Estimates for ideal, clean interfaces

| crystal | theory | remark | work of separation [J/m^2] |
|---|---|---|---|
| Cu(111) on Mo-ended Mo2B(001) (CuAl2 structure) | surrogate r2SCAN+rVV10 | this method has passed no lab check, and failed one on pairs that react | 4.02 |
| AlB2(0001) on Na2Se(110) | surrogate r2SCAN+rVV10 | this method failed a lab check: work of separation | 0.71 |